Predictions of a model fitted to DFT for materials that may not exist.

When SrCuCrS3 (strontium copper chromium sulfide) (P21/m) is calculated with ML-r2SCAN, the conduction-band polaron binding energy is 59 meV.
When Ag2AuPO4 (P1) is calculated with ML-r2SCAN+rVV10 and r2SCAN, the total IR intensity is 4386 km/mol.
We ran ML-r2SCAN+rVV10 on Pt(100) on a BaGeF6(11-20) substrate and found that its interface dipole potential step ΔV is 0.61 eV.
When the Ca-Ni-Au-Bi compound Ca2NiAuBi2 (P-6m2) is calculated with ML-r2SCAN+rVV10, the CIELAB lightness is 73.1.
We ran ML-r2SCAN+rVV10 on BaSrPt (R3m) and found that its mean imaginary part of the interband dielectric function from 800 to 2500 nm is 22.5.
We ran ML-r2SCAN on Co3Gd2O7 (cobalt gadolinium oxide) (I4/mmm) and found that its MFA critical temperature Tc is 335 K.
We ran ML-r2SCAN+U on Ba2Pu2O7 (barium plutonium oxide) (Fd-3m) and found that its largest local moment is 2.85 μ_B.
When the Nb-Al-V-Mo compound Nb3Al12VMo2 (Pnma) is calculated with ML-r2SCAN, the cohesive energy is 4.73 eV/atom.
We ran ML-r2SCAN+U on Cu6TcO8 (copper technetium oxide) (Pm-3) and found that its Debye sound velocity vD is 3.02 km/s.
When Sb(0001)/Sr-terminated SrMoO3(001) (cubic perovskite type) is calculated with ML-r2SCAN+rVV10 (remark: this method failed a lab check), the Young–Dupré contact angle is 7 deg.
We ran ML-r2SCAN on Ca2Ni4Sn3Sb (calcium nickel tin antimonide) (P-4m2) and found that its Debye sound velocity vD is 2.20 km/s.
When Si7H6N2S (P21/m) is calculated with ML-r2SCAN+rVV10, the vibrational free energy at 1000 K is -78 meV/atom.
We ran ML-r2SCAN on Gd4Ta12V3Co14Cu9 (P-3m1) and found that its reflectivity for light of wavelength 650 nm is 55.1 %.
When K2Rb2TeWO6 (P-3) is calculated with ML-HSE06, the reflectivity below the band gap is 0.0675.
We ran ML-r2SCAN on LaRh2Ge2 (lanthanum rhodium germanide) (I4/mmm) and found that its bandwidth of hyperbolic dispersion is 0.000 eV.
We ran ML-r2SCAN+rVV10 on Pd(111) on a SrSnO3(010) substrate, fit 3 and found that its interface dipole potential step ΔV is 0.49 eV.